Estimated by a model fitted to DFT

We ran ML-predicted r2SCAN+rVV10 on TiTe2 (0001) on Cu2SiSe3 (010) (remark: this method failed a lab check: work of separation) and found that its work of separation is 0.23 J/m². We ran ML-predicted r2SCAN+rVV10 on TiB (001) on InP (100) (remark: this method failed a lab check: work of separation) and found that its work of separation is 3.15 J/m². We ran ML-predicted r2SCAN+rVV10 on ZrC (100) on Cu (110) and found that its work of separation is 2.38 J/m². We ran ML-predicted r2SCAN+rVV10 on RhTe (10-11) on MnS (100) (remark: this method failed a lab check: work of separation) and found that its work of separation is 1.06 J/m². When C2 Ni5Ge3(100) on P4/mcc TaTe4(100) is calculated with ML-predicted r2SCAN+rVV10, the work of separation is 1.69 J/m². When CuInSe2 (110) on NaBr (110) is calculated with ML-predicted r2SCAN+rVV10, the work of separation is 0.56 J/m². When RhSi (100) on WC (10-10) is calculated with ML-predicted r2SCAN+rVV10, the work of separation is 3.34 J/m². We ran ML-predicted r2SCAN+rVV10 on Ba2ZnSb2 (110) on Cs2P3 (111) and found that its work of separation is 0.49 J/m².